Estimates, from a fitted model

Each compound, then its ML-estimated compression modulus [GPa]
LiCuF3 [Pm-3m, No. 221] 60
Ni3.04Al0.88Ta0.072Si0.008 182
GdTm2FeS6 79
Zn0.92Fe0.08S 75
W0.96Te0.04O3 107
LiCdZn2F7 78
I8Ta3 19.2
Ba2BiAs2 41.7
K3DyCl6 16.8
MgSiNi3 149
In2Sn2O7 202
BrRu4.92Cd8.08 107
Rb2Yb2Se13Sb6 29.9
Fe3P0.76S0.24 [I-4] 157
KN0.95Co0.05Cl4 10.4
Ba2HoSbS6 [Fm-3m] 55